| compound | method | remark | density [g/cm³] |
|---|---|---|---|
| amorphous 52Ta2O5-48Nb2O5 (mol%) | ML-r²SCAN+rVV10 | a learned potential made the glass | 5.78 |
| amorphous Si19Te54Sn27 | ML-r²SCAN+rVV10 | a learned potential made the glass | 5.20 |
| amorphous Ni61N39 | ML-r2SCAN meta-GGA | a learned potential made the glass | 6.40 |
| amorphous Co16Te84 | ML-r²SCAN+rVV10 | a learned potential made the glass | 5.81 |